According to ML-r2SCANh, CsNa7Nb3BiO13 in R3 (remark: without LO-TO splitting) has a top zone-centre optical mode of 789 cm⁻¹.
According to ML-r2SCAN, orthorhombic Na$_{2}$ZrO$_{3}$ in Fddd (remark: without LO-TO splitting) has a top zone-centre optical mode of 627 cm⁻¹.
At the ML-r2SCAN level, orthorhombic LaMoN$_{3}$ in Ama2 (remark: without LO-TO splitting) shows a top zone-centre optical mode of 930 cm⁻¹.
At the ML-r2SCAN level, monoclinic Cu$_{2}$ZnGa$_{2}$S$_{5}$ in Cm (remark: without LO-TO splitting) shows a top zone-centre optical mode of 384 cm⁻¹.